## As2H6AuNO8 (space group Cmcm)
ML-r2SCAN+U shifted to the HSE06 gap results
optical absorption edge at 10 μm⁻¹ (direct transitions only): 5.40 eV

## KZnSbTe3 (space group P21/m)
ML-r2SCAN shifted to the HSE06 gap results
optical absorption edge at 10 μm⁻¹ (direct transitions only): 2.01 eV

## CaBi2O6 (space group P-31m)
ML-r2SCAN+U shifted to the HSE06 gap results
optical absorption edge at 10 μm⁻¹ (direct transitions only): 3.59 eV

## SmNiTaO5 (space group P-1)
ML-r2SCAN+U shifted to the HSE06 gap results
optical absorption edge at 10 μm⁻¹ (direct transitions only): 5.21 eV

## Al3GaSb4 (space group P-43m)
ML-r2SCAN+rVV10 shifted to the HSE06 gap results
optical absorption edge at 10 μm⁻¹ (direct transitions only): 2.44 eV

## Ca8Zn4BiSb3O24 (space group P-1)
ML-r2SCAN+U shifted to the HSE06 gap results
optical absorption edge at 10 μm⁻¹ (direct transitions only): 2.77 eV

## KCa4MgV3O13 (space group P21/m)
ML-r2SCAN shifted to the HSE06 gap results
optical absorption edge at 10 μm⁻¹ (direct transitions only): 5.56 eV

## NaCoF4 (space group I4/mcm)
ML-r2SCAN shifted to the HSE06 gap results
optical absorption edge at 10 μm⁻¹ (direct transitions only): 4.53 eV

## CsK2Mg9Cd3P9 (space group Amm2)
ML-r2SCAN+rVV10 shifted to the HSE06 gap results
optical absorption edge at 10 μm⁻¹ (direct transitions only): 3.03 eV

## Fr2ZnSiTe4 (space group I-42m)
ML-r2SCAN+rVV10 shifted to the HSE06 gap results
optical absorption edge at 10 μm⁻¹ (direct transitions only): 2.91 eV

## Ba4N3ClO2F2 (space group C2/c)
ML-r2SCAN+rVV10 shifted to the HSE06 gap results
optical absorption edge at 10 μm⁻¹ (direct transitions only): 4.54 eV

## C30H22Cr2N4Fe10 (space group P-1)
ML-r2SCAN+rVV10 shifted to the HSE06 gap results
optical absorption edge at 10 μm⁻¹ (direct transitions only): 2.57 eV